Machine-learning estimates, not calculations

estimated r2SCAN+rVV10 predicts that the fergusonite NdNbO4(010)/tetragonal ZrO2(101) interface has a separation work of 1.55 J m-2.

estimated r2SCAN+rVV10 gives the C15 LuIr2(111)/hexagonal FeSn(10-10) interface a separation work of 3.33 J m-2.

estimated r2SCAN+rVV10 predicts that the tetragonal BaHI(001)/cubic Li2Te(110) interface has a separation work of 0.17 J m-2.

estimated r2SCAN+rVV10 predicts that the tetragonal SnO2(110)/fluorite CaF2(110) interface has a separation work of 1.12 J m-2.

estimated r2SCAN+rVV10 gives the hexagonal Mg(10-10)/hexagonal Ta2AlC(0001) interface a separation work of 3.43 J m-2.

estimated r2SCAN+rVV10 predicts that the tetragonal TiAl(110)/body-centered tetragonal In(101) interface has a separation work of 2.02 J m-2.

estimated r2SCAN+rVV10 gives the cubic Co2MnGa(100)/rock-salt MgO(100) interface (remark: this method failed a lab check: work of separation) a separation work of 1.81 J m-2.

estimated r2SCAN+rVV10 gives the rock-salt HoS(100)/L12 VIr3(111) interface a separation work of 2.52 J m-2.

estimated r2SCAN+rVV10 predicts that the hexagonal Ru(10-11)/γ′-Cu3Al(001) interface has a separation work of 4.43 J m-2.

estimated r2SCAN+rVV10 gives the cubic BaSnO3(100)/tetragonal Na2HgO2(001) interface a separation work of 0.97 J m-2.

estimated r2SCAN+rVV10 predicts that the trigonal Pr2O2Se(0001)/hexagonal InN(0001)A interface has a separation work of 1.94 J m-2.

estimated r2SCAN+rVV10 predicts that the η′-Cu6Sn5(001)/tetragonal HfH2(101) interface has a separation work of 1.96 J m-2.

estimated r2SCAN+rVV10 predicts that the rock-salt NdTe(100)/cubic SrHg(100) interface has a separation work of 0.95 J m-2.

estimated r2SCAN+rVV10 gives the hexagonal Ru(0001)/hexagonal MnTe(0001) interface (remark: this method failed a lab check: work of separation) a separation work of 1.93 J m-2.

estimated r2SCAN+rVV10 predicts that P-6m2 WC(11-20) on C2/m Pt3Si(10-1) has a separation work of 3.82 J m-2.

estimated r2SCAN+rVV10 predicts that Hf(0001) bonded to YAlO3(001) (orthorhombic perovskite type) (remark: this method failed a lab check: a work of adhesion's change between two substrates) has an ideal work of separation (W_sep) of 2.44 J m-2.

estimated r2SCAN+rVV10 gives the rutile RuO2(100)/orthorhombic CsS(011) interface (remark: this method failed a lab check: work of separation) a separation work of 0.62 J m-2.

estimated r2SCAN+rVV10 gives the trigonal MgI2(0001)/perovskite LaRhO3(110) interface a separation work of 0.27 J m-2.

estimated r2SCAN+rVV10 gives Cmcm CaAg(010) on Fm-3m Rb2O(111) (remark: this method failed a lab check: work of separation) a separation work of 0.61 J m-2.

estimated r2SCAN+rVV10 gives the orthorhombic NiGe(101)/MAX-phase Ti2AlN(0001) interface a separation work of 4.59 J m-2.

estimated r2SCAN+rVV10 gives Pm-3m NdB6(111) on Fm-3m LaSe(100) a separation work of 1.21 J m-2.

estimated r2SCAN+rVV10 predicts that the monoclinic Pt3Si(10-1)/perovskite KMgH3(110) interface (remark: this method failed a lab check: work of separation) has a separation work of 1.48 J m-2.

estimated r2SCAN+rVV10 predicts that the monoclinic Ca3V2O8(201)/tetragonal Bi2O2Se(112) interface has a separation work of 0.56 J m-2.

estimated r2SCAN+rVV10 gives Cu3Au(111) on MoN(0001) (δ-MoN structure) (remark: this method has passed no lab check, and failed one on pairs that react) an ideal work of separation (W_sep) of 2.25 J m-2.

estimated r2SCAN+rVV10 predicts that R-3m Bi(01-12) on P42/mnm ZnSb2O6(100) (remark: this method failed a lab check: work of separation) has a separation work of 0.75 J m-2.

estimated r2SCAN+rVV10 gives the cubic TiN(100)/rutile CoF2(110) interface (remark: this method failed a lab check: work of separation) a separation work of 1.35 J m-2.

estimated r2SCAN+rVV10 gives P31c Si3N4(10-10) on Pnma MoO3(100) a separation work of 1.32 J m-2.

estimated r2SCAN+rVV10 gives the hexagonal Ti2AlC(0001)/cubic TiRu(110) interface a separation work of 4.73 J m-2.

estimated r2SCAN+rVV10 gives the L12 NbRh3(100)/zinc-blende AlSb(100) interface (remark: this method failed a lab check: work of separation) a separation work of 3.44 J m-2.

estimated r2SCAN+rVV10 gives Fm-3m Ni(110) on F-43m TaRuSb(110) (remark: this method failed a lab check: work of separation) a separation work of 4.13 J m-2.

estimated r2SCAN+rVV10 gives Cmcm ZrSi2(010) on Pmmn Ag3Sn(001) a separation work of 2.13 J m-2.

estimated r2SCAN+rVV10 predicts that the cementite-type Cr3C(011)/orthorhombic BaPd(111) interface has a separation work of 2.32 J m-2.